Surrogate-model predictions

According to estimated r2SCAN+rVV10, P-3m1 La2O3(01-11) on F-43m GaAs(111)B has a separation work of 0.9 J/m2. At the estimated r2SCAN+rVV10 level, TiC(100) on a BaSiF$_6$(10-10) substrate (remark: this method failed a lab check: work of separation) shows a separation work of 0.4 J/m2. According to estimated r2SCAN+rVV10, TaC(100) on a CuAlSe$_2$(110) substrate (remark: this method failed a lab check: work of separation) has a separation work of 0.8 J/m2. At the estimated r2SCAN+rVV10 level, Nb(100) on a SrMg$_2$N$_2$(10-11) substrate (remark: this method failed a lab check: work of separation) shows a separation work of 1.7 J/m2.